Machine-learning estimates, not calculations

NiSi [Pnma], fluorine migration by the interstitial mechanism, orthorhombic by ML-predicted r2SCAN => migration enthalpy 0.56 eV
Y3Al5O12, interstitially diffusing Se with charge 0, garnet by ML-estimated HSE06 => rate-limiting migration barrier 0.8 eV
β-Ga2O3, Mn atom at an interstitial site, q = +1 by ML-predicted r2SCAN => migration energy 0.37 eV
ZrO2 [P42/nmc], Ag_i, q = +2, tetragonal by surrogate r2SCAN => energy barrier for diffusion (excluding formation) 1.93 eV